Machine-learning estimates for real and hypothetical materials (not first-principles results).

When CdCN₃H₆I₃ (Cc, monoclinic) is calculated with ML-r2SCAN and r2SCAN+rVV10, the static εr is 6.01.
We ran ML-HSE06 + SOC on the Al₀.₁₈₇₅Ga₀.₈₁₂₅As₀.₅P₀.₅/AlP₀.₃₁₂₅As₀.₆₈₇₅ heterojunction, strained to In₀.₂₅Ga₀.₇₅As (001) (remark: this method failed a lab check) and found that its VBO (Al₀.₁₈₇₅Ga₀.₈₁₂₅As₀.₅P₀.₅ relative to AlAs₀.₆₈₇₅P₀.₃₁₂₅) is 0.42 eV.
When YLiRb₂Cl₆ (Fm3̄m, cubic) is calculated with ML-r2SCAN+rVV10, the CBM effective mass is 1.86 mₑ.
When bilayer SnI2 is calculated with ML-r2SCAN+rVV10 (remark: this method failed a lab check), the work of adhesion is 0.186 J/m^2.
When diamond (001) contacted by Lu₃Si₅ is calculated with ML-r2SCAN with HSE06 band edges (remark: this method failed a lab check), the Ec − EF at the interface is 4.35 eV.
When a-Sb₂₈Ge₃₀Ti₄₂ is calculated with ML-r2SCAN with HSE06's shift (remark: a learned potential made the glass; this method failed a lab check), the predicted optical band gap (Tauc) is 1.85 eV.
We ran ML-DFT-r2SCAN on the Cu₃NiLi (010) surface (Cmcm, orthorhombic) and found that its surface formation energy is 1.38 J/m^2.
When amorphous 42.9Al₂O₃-45.7BaO-11.4ZrO₂ (mol%) is calculated with ML-r2SCAN with HSE06's shift (remark: a learned potential made the glass; this method failed a lab check), the predicted optical band gap (Tauc) is 5.40 eV.